Calculated results with some random noise added

- zinc-blende GaAs, nearest-neighbour pair of the S_As substitutional defect and S substituting for As: approximate HSE06 (remark: the host may rearrange around S_As–S_As(0)) binding energy associated with S_As(+1) + S_As(+1) + 2 e⁻ → S_As–S_As(0) 0.29 eV
- InGaZnO4 (P2/m), Al-on-Zn substitution and interstitial H on neighbouring sites, an ordered alloy: approximate HSE06 binding energy of the neutral pair -0.55 eV
- m-ZrO2, aluminum replacing a zirconium atom next to a Mg_Zr substitution: approximate HSE06 (remark: the host may rearrange around Al_Zr–Mg_Zr(+2); the host may rearrange around Al_Zr(+1); the host may rearrange around Mg_Zr(+1)) binding energy (positive if they attract) (Al_Zr(+1) + Mg_Zr(+1) → Al_Zr–Mg_Zr(+2)) 0.97 eV
- 4H-SiC, B on C's site next to Cl on C's site: approximate HSE06 pair binding energy at total charge +1 0.72 eV
- monoclinic HfO2 (P21/c), Ba_Hf-La_Hf complex: approximate HSE06 binding energy for E_F pinned at mid-gap 0.1 eV
- bulk 2H-MoS2, one Cl atom in place of a host S atom next to Re on the Mo sublattice: approximate HSE06 (remark: the donor level of Re_Mo is probably too deep) energy gain upon Cl_S(0) + Re_Mo(0) → Cl_S–Re_Mo(0) 0.48 eV
- rutile SnO2, V_O vacancy beside an In atom occupying a Sn site: approximate HSE06 binding energy (attraction positive) for In_Sn(-1) + v_O(+2) → In_Sn–v_O(+1) 1.3 eV
- wurtzite AlN (P63mc), O at a N site next to the Al vacancy: approximate HSE06 (remark: v_Al can rearrange into a lower defect) neutral complex dissociation energy 6 eV